(010) orthorhombic As2GeRb2 surface [#72] / ML-r²SCAN / ionization potential (IP): 2.68 eV
(01-1) triclinic Al3O8Sc3 surface [#2] / ML-r²SCAN / ionization potential (IP): 3.85 eV
YSc3In4Ge12O36 [Pba2], (100) surface / ML-r²SCAN / ionization potential (IP): 7.33 eV
BaS [P213], (201) surface / ML-r2SCAN+rVV10 / ionization potential (IP): 4.06 eV
CdInAlS4 [I-4], (101) surface / ML-r2SCAN+rVV10 / ionization potential (IP): 6.48 eV
(01-11) trigonal Ag2BaGeS4 surface [#152] / ML-r2SCAN+rVV10 / ionization potential (IP): 5.05 eV
(10-2) triclinic Al4As10In13SbTe9 surface [#2] / ML-r²SCAN / ionization potential (IP): 5.23 eV
(010) orthorhombic As2RbSb3Sn surface [#44] / ML-r²SCAN / ionization potential (IP): 3.87 eV